Output of a DFT surrogate for real and hypothetical materials (not calculations)

ML-r2SCAN run on orthorhombic La3Pd6Sb5 (space group Pmmn, #59) finished: estimated band gap = 0.00 eV
ML-r2SCAN run on orthorhombic MnPdGa (space group Imma, #74), (211) surface finished: work function = 4.39 eV
ML-HSE06 run on orthorhombic MgMnSiO4 (magnesium manganese orthosilicate) (space group Pnma, #62) finished: estimated band gap = 4.50 eV
ML-r2SCAN run on Ca solute in Cu at 550 K finished: free energy of segregation to grain boundaries = -1.38 eV